Rough figures, taken from calculations and perturbed at random.

Here the conduction band discontinuity ΔE$_{c}$ (positive if higher in WSe$_{2}$) for WSe$_{2}$/GeH bilayer is given by approximate r²SCAN+rVV10 with HSE06 band edges as about -0.20 eV.
Entry for In2Se3-oct on GaSe: approximate r²SCAN+rVV10 with HSE06 band edges conduction band discontinuity ΔE$_{c}$ (positive if higher in In$_{2}$Se$_{3}$-oct) = -2.06 eV.
With the approximate r²SCAN+rVV10 with HSE06 band edges functional, the conduction band discontinuity ΔE$_{c}$ (positive if higher in Mo$_{0.5}$W$_{0.5}$Se$_{2}$) for Mo0.5W0.5Se2 on WTe2 works out to about 0.02 eV.
The conduction band discontinuity ΔE$_{c}$ (positive if higher in GeBi$_{2}$Te$_{4}$) for GeBi2Te4 on SnS2, according to approximate r²SCAN+rVV10 with HSE06 band edges, is about 0.04 eV.
Note that the approximate r²SCAN+rVV10 with HSE06 band edges conduction band discontinuity ΔE$_{c}$ (positive if higher in In$_{2}$Se$_{3}$-tet) for In2Se3-tet/arsenene bilayer is about -0.47 eV.
Estimated conduction band discontinuity ΔE$_{c}$ (positive if higher in MgPSe$_{3}$) for MgPSe3 on SnSe2 (approximate r²SCAN+rVV10 with HSE06 band edges): about 1.07 eV.
